Surrogate-model predictions

surrogate r2SCAN+rVV10 gives CaMg2N2(10-11) [P-3m1] with a Re(10-11) [P63/mmc] overlayer (remark: this method failed a lab check: work of separation) an interfacial work of separation of 1.9 J/m2.
surrogate r2SCAN+rVV10 gives GaN(110) [F-43m] with a SrSnO3(001) [Pnma] overlayer an interfacial work of separation of 2.3 J/m2.
surrogate r2SCAN+rVV10 predicts that Im-3m Cr(111) on I41md NbAs(001) has an interfacial work of separation of 4.3 J/m2.
surrogate r2SCAN+rVV10 gives FeNi3(111) [Pm-3m] with an InTe(100) [Fm-3m] overlayer an interfacial work of separation of 1.9 J/m2.
surrogate r2SCAN+rVV10 predicts that LuIr2(111) [Fd-3m] with a TmIn3(110) [Pm-3m] overlayer has an interfacial work of separation of 3.3 J/m2.
surrogate r2SCAN+rVV10 predicts that SrGa2Te4(110) [Cccm] with a RbHoO2(0001) [R-3m] overlayer has an interfacial work of separation of 0.6 J/m2.
surrogate r2SCAN+rVV10 gives P6422 TaSi2(10-10) on P42/mnm IrO2(110) an interfacial work of separation of 3.9 J/m2.
surrogate r2SCAN+rVV10 predicts that P63/mmc Zr(0001) on P63mc CdSe(10-10) (remark: this method failed a lab check: work of separation) has an interfacial work of separation of 1.9 J/m2.
surrogate r2SCAN+rVV10 predicts that NiAl(110) [Pm-3m] with a PtSb(10-10) [P63/mmc] overlayer has an interfacial work of separation of 2.2 J/m2.
surrogate r2SCAN+rVV10 predicts that PtAl(100) [P213] with a V3Ge(110) [Pm-3n] overlayer has an interfacial work of separation of 4 J/m2.
surrogate r2SCAN+rVV10 gives SnO2(101) [P42/mnm] with a Hf3Al3C5(0001) [P63/mmc] overlayer (remark: this method failed a lab check: work of separation) an interfacial work of separation of 4.4 J/m2.
surrogate r2SCAN+rVV10 predicts that I4/mcm Cr5B3(001) on Pm-3m ZrRh3(100) has an interfacial work of separation of 6 J/m2.
surrogate r2SCAN+rVV10 predicts that NiAl(111) [Pm-3m] with a W(110) [Im-3m] overlayer has an interfacial work of separation of 4.4 J/m2.
surrogate r2SCAN+rVV10 gives ZnSiN2(100) [Pna21] with a CoSn(10-10) [P6/mmm] overlayer (remark: this method failed a lab check: work of separation) an interfacial work of separation of 2 J/m2.
surrogate r2SCAN+rVV10 predicts that Fm-3m LaTe(100) on R-3 MgPSe3(0001) (remark: this method failed a lab check: work of separation) has an interfacial work of separation of 1.2 J/m2.
surrogate r2SCAN+rVV10 gives ThRh3(100) [Pm-3m] with a SrHg(100) [Pm-3m] overlayer an interfacial work of separation of 3.4 J/m2.
surrogate r2SCAN+rVV10 predicts that BAsO4(100) [I-4] with a PdGe(111) [Pnma] overlayer (remark: this method failed a lab check: work of separation) has an interfacial work of separation of 0.6 J/m2.
surrogate r2SCAN+rVV10 predicts that NiSi2(111) [Fm-3m] with a Pd(110) [Fm-3m] overlayer has an interfacial work of separation of 4.2 J/m2.
surrogate r2SCAN+rVV10 predicts that I4/mcm Ta2Ni(101) on I4/mcm Nb5Ge3(110) has an interfacial work of separation of 5 J/m2.
surrogate r2SCAN+rVV10 predicts that Cmcm ZrTe5(010) on P213 PtAl(111) has an interfacial work of separation of 1.1 J/m2.
surrogate r2SCAN+rVV10 predicts that Cu2CdGeTe4(103) [I-42m] with a Be2C(111) [Fm-3m] overlayer has an interfacial work of separation of 0.7 J/m2.
surrogate r2SCAN+rVV10 gives Fd-3m Si(110) on R-3c LaAlO3(11-20) an interfacial work of separation of 1.9 J/m2.
surrogate r2SCAN+rVV10 gives InGaN2(100) [Pmc21] [wurtzite (11-20)] with an YbIn(111) [Pm-3m] overlayer (remark: this method failed a lab check: work of separation) an interfacial work of separation of 2.1 J/m2.
surrogate r2SCAN+rVV10 gives PtSe2(0001) [P-3m1] with a NbIr3(111) [Pm-3m] overlayer an interfacial work of separation of 1.9 J/m2.
surrogate r2SCAN+rVV10 predicts that La(111) on TiSi(001) (FeB structure) (remark: this method has passed no lab check, and failed one on pairs that react) has an interfacial work of separation of 2.5 J/m2.
surrogate r2SCAN+rVV10 gives the BaSO4(100) (baryte type)–Sn(100) interface (remark: this method failed a lab check: a work of adhesion's change between two substrates) an interfacial work of separation of 0.4 J/m2.
surrogate r2SCAN+rVV10 gives NiPS3(001) [C2/m] with a NiTe2(0001) [P-3m1] overlayer (remark: this method failed a lab check: work of separation) an interfacial work of separation of 0.3 J/m2.
surrogate r2SCAN+rVV10 gives BaAl2O4(0001) [P6322] with a CdTe(111)A [F-43m] overlayer an interfacial work of separation of 0.8 J/m2.
surrogate r2SCAN+rVV10 gives BiFeO3(11-20) [R3c] with a LaAlO3(10-14) [R-3c] overlayer an interfacial work of separation of 3.2 J/m2.
surrogate r2SCAN+rVV10 predicts that BeSiN2(100) [Pna21] with a PtCoO2(0001) [R-3m] overlayer (remark: this method failed a lab check: work of separation) has an interfacial work of separation of 4.7 J/m2.
surrogate r2SCAN+rVV10 predicts that the WO2(100) (tugarinovite type)–Ce(111) interface (remark: this method has passed no lab check, and failed one on pairs that react) has an interfacial work of separation of 2.6 J/m2.
surrogate r2SCAN+rVV10 predicts that Fm-3m Cu(110) on R-3m NaLuS2(10-14) (remark: this method failed a lab check: work of separation) has an interfacial work of separation of 1.1 J/m2.